MgW gate on amorphous ZrO2 by ML-DFT (r2SCAN) (remark: a learned potential made the glass) => unrelaxed interfacial separation energy per unit area 2.13 J m-2
MoV gate on amorphous HfSiO4, with 7 O/nm² at the interface by ML-DFT (r2SCAN) (remark: a learned potential made the glass) => unrelaxed interfacial separation energy per unit area 1.58 J m-2